Learned estimates of DFT results

Q: What does ML-DFT-HSE06 give for triclinic MgO6H12I8 in P-1?
A: The estimated band gap is 1.83 eV.

Task: estimate the ML-DFT-HSE06 result for triclinic RbCr2F12 in P1.
Answer: estimated band gap 2.03 eV

Task: estimate the ML-DFT-HSE06 result for trigonal Na2ThAs2 in P-3m1.
Answer: estimated band gap 1.82 eV

Task: estimate the ML-DFT-HSE06 result for Sc2Hf3Te3Cu2Sn2Sb3 in P3m1.
Answer: estimated band gap 0.00 eV